However they are worded, all statements below give machine-learned estimates of the named method's results, not calculations or measurements. Some random noise has been added.

The estimated HSE prediction for the E_bind for neutral defects (positive = bound) of the (Ti_{Ga}–W_{Ga}) defect complex in gallium phosphide (GaP) is 0.26 eV.
The short answer is that the estimated HSE complex binding energy (energy cost of separating the pair) for neutral pair from neutral constituents for a nearest-neighbor Ba(Sr)–Si(O) pair in tetragonal SrTiO3 is about -0.4 eV.
For the Eb for neutral pair from neutral constituents (isolated defects minus complex) of an aluminum–sodium defect pair (Al_i–Na_i) in 4H-SiC (P63mc, #186), estimated HSE yields 0.8 eV.
With estimated HSE, the association energy (energy cost of separating the pair) for neutral pair from neutral constituents for Sb on O's site next to interstitial Ti in alpha-SnO (P4/nmm) is 0.6 eV.
For the Sr–W complex (Sr_Ge–W_i) in rutile GeO2 (P42/mnm, #136), the Eb (neutral defects, positive = bound) expected from estimated HSE is 5.56 eV.
Applied to arsenic replacing gallium complexed with a lithium interstitial in zinc blende gallium antimonide (F-43m), estimated HSE gives the association energy (positive if bound) for neutral defects as about 0.3 eV.
Checked the estimated HSE pairing energy (neutral pair from neutral constituents, positive if bound) for a Fe_i-Ta_i pair in B4 zinc oxide and got 1.39 eV.
[estimated HSE] The binding energy (positive if they attract) (between neutral defects) for a vacancy of Zr next to Sb on Zr's site in monoclinic ZrO2 (P21/c) is 3.6 eV.
As for Cr on Al's site next to interstitial Zn in zinc-blende AlAs (F-43m), the binding energy of the complex (neutral pair from neutral constituents, positive if bound) with estimated HSE comes out at 1.7 eV.
If estimated HSE is used for Cl at an interstitial site complexed with Li at an interstitial site (Cl<sub>i</sub>–Li<sub>i</sub>) in zinc-blende ZnS (F-43m, cubic), the resulting binding energy (positive if they attract) (between neutral defects) is 3.2 eV.
In estimated HSE, the association energy (> 0 is attractive) for neutral pair from neutral constituents associated with a Br–Ta defect pair (Br_{C}–Taᵢ) in 4H-silicon carbide is 0.9 eV.
For the Fe-Pd pair (Fe_B–Pdᵢ) in B1 N1 (F4̄3m, No. 216), estimated HSE gives the pair binding energy (positive if bound) for neutral defects as about 3.0 eV.
Evaluating the binding energy (positive if they attract) (between neutral defects) for Br on O's site next to interstitial Cr in rutile GeO2 (P42/mnm) with estimated HSE gives -0.88 eV.
